AgCu2P6 (P21/c) by ML-r2SCAN -> ε_∞ 13.4
Cu2GePbS4 (P3221) by ML-r²SCAN+rVV10 -> average LTC at 300 K excluding isotope scattering, from r2SCAN Boltzmann transport calculations 1.01 W/(m K)